Task: estimate the ML-DD-RSH-CAM result for interstitial H in PdSeO3 [C2/m] (remark: further charges may be stable).
Answer: transition level above valence band (+1/0) 2.4 eV

Task: estimate the ML-PBEsol result for Cu3Nb2O8 (01-1) [P-1, triclinic].
Answer: surface energy 0.7 J/m2